Rough figures, taken from calculations and perturbed at random

approximate HSE06 predicts that a complex of Si occupying one Hf site and the V_Zr defect at nearest-neighbour separation in Hf0.5Zr0.5O2 in hafnia's polar orthorhombic form, with Hf and Zr in alternate (001) planes (remark: Si_Hf–v_Zr(-4) may not be converged; Si_Hf–v_Zr can rearrange into a lower defect; some electrons of Si_Hf(-2) may be the host's own; v_Zr can rearrange into a lower defect) has a binding energy (positive if they attract) (Fermi level at the conduction band's bottom) of 0.44 eV. approximate r2SCAN predicts that Si(Al) diffusing via V(Al) [-2] in Al2O3 (R-3c) (corundum) has an activation energy for migration (within the (0 0 1) plane) of 2.49 eV. approximate HSE06 gives interstitial manganese diffusion in HfO2 (P21/c) (monoclinic, charge +3, unpaired electrons: 4) a migration enthalpy (within the (1 0 0) plane) of 2.69 eV. approximate HSE06 gives In_Be–V_Be pair in the -1 charge state in BeO (P63mc) (wurtzite) a long-range migration barrier (within the (0 0 1) plane) of 2.37 eV. approximate HSE06 predicts that a S atom occupying a Si site next to a Si interstitial in diamond cubic Si (Fd-3m) (remark: S_Si–Si_i(0) has rearranged away from the named sites) has a binding energy (positive if they attract) (Fermi level at mid-gap) of 3.87 eV. approximate HSE06 gives As replacing a Ge atom next to substitutional As on the Ge sublattice in rutile GeO2 (P42/mnm) a binding energy (positive if they attract) (As_Ge(-1) + As_Ge(+1) → As_Ge–As_Ge(0)) of 1.1 eV. approximate HSE06 predicts that a complex of substitutional B on the Al sublattice and Si substituting for Al in wurtzite AlN has a transition level above valence band (0/-1) of 5.01 eV. approximate HSE06 predicts that Ga in interstitial configuration, q = +1 in rhombohedral YOF has an energy barrier for diffusion (excluding formation) (within the (0 0 1) plane) of 1.84 eV. approximate HSE06 gives N on O's site next to O on N's site in Si2N2O (Cmc21) a location of ε(+1/0) above the valence band edge of 1.1 eV. approximate HSE06 predicts that Ge substituting for Si next to a Mg atom occupying a Si site in alpha-quartz SiO2 (P3221) (remark: the host may rearrange around Ge_Si–Mg_Si(+1)) has a +1/0 level, VBM-referenced of 1.57 eV. approximate HSE06 predicts that the Li_Zn-V_In pair in crystalline InGaZnO4, with Ga and Zn ordered in rows (remark: Li_Zn–v_In(+1) can rearrange into a lower defect; the host may rearrange around Li_Zn–v_In(+1); a lower state of Li_Zn–v_In(+1) may be missing; Li_Zn–v_In(0) can rearrange into a lower defect; the host may rearrange around Li_Zn–v_In(0); Li_Zn–v_In can rearrange into a lower defect) has a E(+1/0) − E_VBM of 0.64 eV. approximate HSE06 gives the nearest-neighbour pair of one Be atom in place of a host Ga atom and Al at a site normally held by Ga in wurtzite GaN (P63mc) an association energy for Al_Ga(0) + Be_Ga(0) → Al_Ga–Be_Ga(0) of -0.52 eV. approximate HSE06 gives aluminum in place of one zinc atom paired with substitutional chlorine on the tellurium sublattice in zinc-blende ZnTe (remark: the host may rearrange around Al_Zn–Cl_Te(0); Al_Zn–Cl_Te(-2) can rearrange into a lower defect; the host may rearrange around Al_Zn–Cl_Te(-2); Al_Zn–Cl_Te can rearrange into a lower defect) a transition level above valence band (0/-2) of 1.86 eV. approximate HSE06 gives Cl on C's site next to Ti on Si's site in 4H-SiC a ε(0/-1) − E_V of 2.92 eV. approximate HSE06 gives a complex of N substituting for O and the Sc_Zr substitutional defect at nearest-neighbour separation in monoclinic ZrO2 (remark: N_O–Sc_Zr(+4) may not be converged) a fixed-charge binding energy for N_O(+5) + Sc_Zr(-1) → N_O–Sc_Zr(+4) of 1.46 eV. approximate HSE06 gives P vacancy in zinc-blende GaP (remark: v_P can rearrange into a lower defect) a location of ε(+1/-1) above the valence band edge of 0.78 eV. approximate HSE06 gives substitutional S on the P sublattice diffusing with a P vacancy carrying total charge 0 in InP (F-43m) (zinc-blende) a kinetic barrier to long-range diffusion (in all three dimensions) of 2.32 eV. approximate r2SCAN gives interstitial Ti atoms in the +2 charge state in β-Si3N4 (unpaired electrons: 2) a migration barrier (along [0 0 1]) of 1.31 eV. approximate HSE06 gives the As_Si-P_Ge complex in SiGe, ordered as zinc blende (the real alloy is random) (remark: As_Si–P_Ge can rearrange into a lower defect) a +1/0 thermodynamic level (from VBM) of 1.14 eV. approximate HSE06 gives nitrogen on the oxygen site next to a silicon atom occupying a hafnium site in zircon-type HfSiO4 (remark: N_O–Si_Hf(+5) may not be converged; N_O(+5) may not be converged; the host may rearrange around N_O(+5)) a defect-pair binding energy for N_O(+5) + Si_Hf(0) → N_O–Si_Hf(+5) of 3.67 eV. approximate HSE06 gives the Sn_In-V_In complex in CuAu-type InGaAs2 (an ordered alloy) (remark: Sn_In–v_In can rearrange into a lower defect; v_In can rearrange into a lower defect) a binding energy associated with Sn_In(+1) + v_In(-1) → Sn_In–v_In(0) of 0.2 eV. approximate HSE06 gives an interstitial H atom immediately neighbouring Se on the S sublattice in bulk 2H-MoS2 a binding energy at E_F = mid-gap of -0.24 eV. approximate r2SCAN gives interstitial He carrying total charge 0 in YF3 (Pnma) (orthorhombic) an activation energy for migration (along [0 1 0]) of 0.68 eV. approximate HSE06 gives the Zr vacancy beside a F_O substitution in ZrSiO4 (I41/amd) a binding energy of the complex formed via F_O(+1) + v_Zr(-2) → F_O–v_Zr(-1) of 1.99 eV.